To the reader: each result here is what a machine-learned model estimates the named functional would give, not a calculation or measurement. Some random noise has been added.

In the ML-predicted HSE06 description of As substituting for O and Mg occupying one Ga site in adjacent positions in the β-Ga2O3 lattice, the pair binding energy (neutral charge states, negative if unbound) is 0.6 eV.
[ML-predicted r2SCAN] The bulk-to-interface transfer energy (dopant energy at the best interface site minus that in the semiconductor) for the As_Si substitutional defect at the interface that Si(001) forms with Hf2Cu (remark: an idealized interface) is -0.98 eV.
In the case of Ag(111) on rock salt-type TaN(001) with an amount of B equivalent to 0.38 ML trapped beneath the film (remark: not checked against measurements), the relaxed interfacial work of separation from ML-predicted r2SCAN is 1.6 J/m².
For reference, the ML-predicted r2SCAN interfacial work of separation for the Y(0001)/Ta2C(01-11) (anti-CdI2 structure) boundary decorated with O at 2.9 atoms per nm² (remark: not checked against measurements) is 2.07 J/m².
The ML-predicted HSE06 defect-pair binding energy (all species neutral, positive for attraction) for one Cl atom in an interstitial position adjacent to the Te_N substitutional defect in wurtzite GaN is 2.7 eV.
The ML-predicted HSE06 binding energy (energy released when two neutral defects form a neutral pair) for the nearest-neighbour pair of the In-on-Si substitution and one H atom in an interstitial position in SiGe, ordered as zinc blende (the real alloy is random) is 1.6 eV.
If you need the stepwise interstitial binding energy for the Sc interstitial attached to a cluster of one N substituted next to a vacancy in Si (remark: all defects neutral), ML-predicted HSE06 gives 4.0 eV.
In ML-predicted HSE06, the interstitial binding energy (relative to the existing neutral cluster and a distant neutral interstitial, positive if bound) associated with the Al interstitial held at the vacancy-dopant cluster Sn2V in silicon is about 4.40 eV.
Applied to a pair of adjacent defects in Ge (Fd-3m) comprising the Re_Ge substitutional defect and one Nb atom in an interstitial position, ML-predicted HSE06 gives the binding energy (neutral pair relative to its separate neutral parts, positive if bound) as 2.12 eV.
Going by ML-predicted r2SCAN, the solute segregation energy (energy with the dopant at its preferred interface site less that with it in the semiconductor) for the Li interstitial at the interface of TiC on Si(111) (remark: an idealized interface) should be -0.64 eV.
